These calculated values have been blurred a little, so none is exact

Q: What does approximate HSE06 give for the Zn(Sn)-Zn(Sn) complex in tetragonal rutile SnO2 (remark: the host may rearrange around Zn_Sn–Zn_Sn(-1); the host may rearrange around Zn_Sn–Zn_Sn(-2))?
A: The (-1/-2) thermodynamic transition level above the valence band edge is 2.08 eV.

Q: What does approximate HSE06 give for the Sc(Hf)-N(O) complex in HfZrO4 (space group Pc) (ordered alloy structure)?
A: The (+1/0) thermodynamic transition level above the valence band edge is 2.1 eV.

Task: estimate the approximate HSE06 result for the S(O)-La(Hf) complex in monoclinic HfO2 (space group P2_1/c) (remark: the host may rearrange around La_Hf–S_O(+3); a level of La_Hf–S_O may be missing).
Answer: (+3/+1) thermodynamic transition level above the valence band edge 1.6 eV

Q: What does approximate HSE06 give for interstitial H next to interstitial H in zinc-blende InP (space group F-43m)?
A: The (+2/0) thermodynamic transition level above the valence band edge is 0.33 eV.